Estimates, from a fitted model

Property summary for PrHf2Cl11: ML-estimated thermal conductivity, 1.48 W/(m K).